Approximate values from a learned model for known or invented materials.

crystal  symmetry  theory  result
Zr4K3N8  P6/mmm, #191  ML-r²SCAN  V/N 16 A^3/atom
Ru2Rh3Pt3  Pmmm  ML-r²SCAN  θCW 171 K